Estimates, from a fitted model

Columns: ML-estimated Debye temperature θ_D [K]; ML-estimated formation enthalpy [eV/atom]; ML-estimated highest optical phonon frequency [wavenumbers]
LuCuGa | 292 -0.53 220
CeOsGe2 [Pnma] | 249 -0.62 270
LuNi2Pb | 238 -0.40 200
Ge9Ru6S10 | 399 -0.52 420
Pr3InO6 | 365 -3.3 580
Nd0.59Mo0.41 | 163 0.03 200
SbNi13 | 397 -0.04 280
LiAlS2 | 420 -1.5 470